Machine-learning estimates, not calculations

{"formula": "IrO2 (100) on an Ir2P (110) substrate", "xc": "ML-r²SCAN+rVV10", "work of separation [J/m²]": 2.57}
{"formula": "ZrN (100) on a CaMg2Sb2 (0001) substrate", "xc": "ML-r²SCAN+rVV10", "remark": "this method failed a lab check: work of separation", "work of separation [J/m²]": 1}
{"formula": "P6/mmm MgB2(10-11) on I41/amd Mo2N(001)", "xc": "ML-r²SCAN+rVV10", "work of separation [J/m²]": 3.09}
{"formula": "InNbO4 (110) on a CuGaS2 (110) substrate", "xc": "ML-r²SCAN+rVV10", "work of separation [J/m²]": 1.13}
{"formula": "NdB3O6 (10-1) on a Sr2TiO4 (001) substrate", "xc": "ML-r²SCAN+rVV10", "work of separation [J/m²]": 0.86}
{"formula": "Pm-3n Nb3Au(111) on Fm-3m Cu(100)", "xc": "ML-r²SCAN+rVV10", "work of separation [J/m²]": 3.41}
{"formula": "Hf5Te4 (100) on a Bi2GeTe4 (0001) substrate", "xc": "ML-r²SCAN+rVV10", "remark": "this method failed a lab check: work of separation", "work of separation [J/m²]": 0.38}
{"formula": "Ir (111) on a Si3Ge (112) [diamond structure (110)] substrate", "xc": "ML-r²SCAN+rVV10", "remark": "this method failed a lab check: work of separation", "work of separation [J/m²]": 4.27}
{"formula": "ZrGe (001) on a CaZn2P2 (0001) substrate", "xc": "ML-r²SCAN+rVV10", "remark": "this method failed a lab check: work of separation", "work of separation [J/m²]": 1.66}
{"formula": "Pnma PbBr2(101) on P42/mnm NiF2(100)", "xc": "ML-r²SCAN+rVV10", "work of separation [J/m²]": 0.42}
{"formula": "RuB2 (001) on a LaTe (100) substrate", "xc": "ML-r²SCAN+rVV10", "work of separation [J/m²]": 2.87}
{"formula": "Hf-terminated orthorhombic perovskite-structured SrHfO3 (101)/Hf (0001) interface", "xc": "ML-r²SCAN+rVV10", "remark": "this method failed a lab check: a work of adhesion's change between two substrates", "work of separation [J/m²]": 1.98}
{"formula": "cubic TaN (100) on a Mg (10-10) substrate", "xc": "ML-r²SCAN+rVV10", "work of separation [J/m²]": 1.66}
{"formula": "Bi4Se3 (0001) on a trigonal SiO2 (10-10) substrate", "xc": "ML-r²SCAN+rVV10", "remark": "this method failed a lab check: work of separation", "work of separation [J/m²]": 1.07}
{"formula": "TaC (100) on a Li3As (0001) substrate", "xc": "ML-r²SCAN+rVV10", "remark": "this method failed a lab check: work of separation", "work of separation [J/m²]": 0.88}
{"formula": "YCu5 (0001) on a tetragonal MoO2 (101) substrate", "xc": "ML-r²SCAN+rVV10", "work of separation [J/m²]": 2.62}
{"formula": "Cu6Sn5 (100) on a PtAl (110) substrate", "xc": "ML-r²SCAN+rVV10", "work of separation [J/m²]": 2.61}
{"formula": "RbHoSe2 (10-14) on a Na3Sb (0001) substrate", "xc": "ML-r²SCAN+rVV10", "work of separation [J/m²]": 0.5}
{"formula": "BaTiF6 (11-20) on an AlInP2 (100) [zincblende (110)] substrate", "xc": "ML-r²SCAN+rVV10", "work of separation [J/m²]": 0.51}
{"formula": "Rh (100) on a TaNi3 (010) substrate", "xc": "ML-r²SCAN+rVV10", "work of separation [J/m²]": 5.21}
{"formula": "P63/mmc AlTi4N3(0001) on I4/mmm Ba4Sb2O(001)", "xc": "ML-r²SCAN+rVV10", "remark": "this method failed a lab check: work of separation", "work of separation [J/m²]": 1.52}
{"formula": "F-43m NiMnSb(100) on P63/mmc Be(0001)", "xc": "ML-r²SCAN+rVV10", "work of separation [J/m²]": 3.03}
{"formula": "HfB2 (11-20) on a MgAu (100) substrate", "xc": "ML-r²SCAN+rVV10", "work of separation [J/m²]": 2.78}
{"formula": "R-3m Bi(0001) on C2/m TiO(201)", "xc": "ML-r²SCAN+rVV10", "work of separation [J/m²]": 1.44}
{"formula": "ScPO4 (110) on a MgO (100) substrate", "xc": "ML-r²SCAN+rVV10", "work of separation [J/m²]": 0.76}
{"formula": "Ta2N (10-10) on a Zr3Te (100) substrate", "xc": "ML-r²SCAN+rVV10", "work of separation [J/m²]": 3.65}
{"formula": "NdSb (100) on a MgTe2 (100) substrate", "xc": "ML-r²SCAN+rVV10", "remark": "this method failed a lab check: work of separation", "work of separation [J/m²]": 0.62}
{"formula": "Sr4P2O (001) on a Cu2ZnSnS4 (100) substrate", "xc": "ML-r²SCAN+rVV10", "work of separation [J/m²]": 1.01}
{"formula": "Fm-3m CaF2(110) on R-3m Ba2NF(01-12)", "xc": "ML-r²SCAN+rVV10", "work of separation [J/m²]": 0.47}
{"formula": "FePt (001) on a Sc4C3 (100) substrate", "xc": "ML-r²SCAN+rVV10", "remark": "this method failed a lab check: work of separation", "work of separation [J/m²]": 3.05}
{"formula": "Mn5Ge3 (10-10) on a CdZnTe2 (100) [zincblende (110)] substrate", "xc": "ML-r²SCAN+rVV10", "remark": "this method failed a lab check: work of separation", "work of separation [J/m²]": 0.94}
{"formula": "B13C2 (01-15) on a Ta2C (01-11) substrate", "xc": "ML-r²SCAN+rVV10", "work of separation [J/m²]": 3.9}